* amorphous Hf–Y–Si–La–O (20.9 at.% Hf, 6.3 at.% Y, 5.2 at.% Si, 2.4 at.% La and 65.2 at.% O): ML-DFT-r2SCAN (remark: a learned potential made the glass) static relative permittivity ε_r 16.9
* amorphous Si–Ba–O–N (35.9 at.% Si, 4.4 at.% Ba, 26.9 at.% O and 32.8 at.% N): ML-r²SCAN+rVV10 (remark: a learned potential made the glass) E-modulus 132 GPa
* Ba4P2S (33-1) surface (No. 9), from the bulk band edges: ML-DFT-HSE06 E_vac − E_VBM 3.10 eV
* stannite CuZn2GaS4, Vac_Cu, at the allowed chemical potentials that minimize its formation energy: ML-r²SCAN with HSE06 band edges (remark: further charges may be stable) defect formation energy E^f for a mid-gap Fermi level -0.23 eV
* Hf4SnC3 (No. 194): ML-DFT-HSE06 estimated VBM–CBM gap 0.00 eV
* SrGaN (No. 129), neutral Vac_N, μ_N at the N-rich limit: ML-DFT-r2SCAN formation energy 1.06 eV
* Ta5Si3 on ZnO(10-10): ML-DFT-r2SCAN interfacial energy σ 1.25 J/m2
* Y4BiTe2 (No. 63), neutral Vac_Te, μ_Te at the Te-rich limit: ML-r²SCAN+rVV10 formation energy 4.22 eV
* Sr8PtCu2 (No. 12), Vac_Pt migration, path: the easiest: ML-r²SCAN on a learned potential's paths migration barrier E_m 1.58 eV
* MAX-phase V2GaC (10-13) surface: ML-DFT-PBEsol vacuum work function 4.15 eV
* ordered Mg0.5Cd0.5Te (No. 31): ML-r²SCAN and r²SCAN+rVV10 low-frequency dielectric constant 8.7
* Hf3Ga4Re8Si2Ru4 (121) surface (No. 58): ML-DFT-r2SCAN E_surf 2.51 J/m2